Machine-learned estimates follow: all values approximate what the named method would give, and none is a calculation or measurement. Some random noise has been added.

The association energy (energy released on pairing, with all species neutral) that estimated HSE06 assigns to the C-on-O substitution paired with the Pd-on-Hf substitution at nearest-neighbour distance in Hf0.5Zr0.5O2 in hafnia's polar orthorhombic form, with Hf and Zr in alternate (001) planes is 2.85 eV.
The pair binding strength (energy by which the neutral pair lies below its separate neutral constituents) obtained with estimated HSE06 for a single vacancy as a nearest neighbour of Co at a site normally held by C in C (Fd-3m) is 5.4 eV.
The estimated HSE06 functional places the pairing energy (isolated neutral defects minus neutral pair, positive if bound) for Sb at a site normally held by Mo as a nearest neighbour of one Ru atom adsorbed on the sheet in monolayer MoTe2 at 2.19 eV.
In the case of C at a site normally held by N directly beside In occupying one Ga site in GaN (remark: all defects neutral), the defect-defect binding energy from estimated HSE06 is about 0.83 eV.
Note that the estimated HSE06 pair binding energy (energy of the isolated neutral defects minus that of the neutral pair) for the first-neighbour pair formed by C substituting for O and one H atom in place of a host O atom in monoclinic ZrO2 is 0.3 eV.
If estimated HSE06 is used for an extra Co atom between lattice sites as a nearest neighbour of a single Sc atom replacing Cu in Cu2O (Pn-3m), the resulting defect binding energy (pair and separate parts all uncharged, positive means bound) is 1.11 eV.
Going by estimated HSE06, the complex binding energy (sum of the two neutral formation energies minus that of the neutral pair) for substitutional As on the N site directly beside the Ti interstitial in cubic BN should be 1.6 eV.
For the association energy (energy released on pairing, with all species neutral) for the first-neighbour pair formed by the Y-on-Cd substitution and one Mo atom in an interstitial position in CdTe, the estimated HSE06 value is 0.93 eV.
If estimated HSE06 is used for Fe at an interstitial site next to S on the O sublattice in cuprite Cu2O, the resulting pair stabilization energy (energy saved by combining two neutral defects into a neutral complex) is 0.2 eV.
Property: binding energy (separated minus paired, all defects neutral); system: Zr at an interstitial site paired with the Cl-on-N substitution at nearest-neighbour distance in wurtzite GaN; estimated HSE06 value: -0.61 eV.
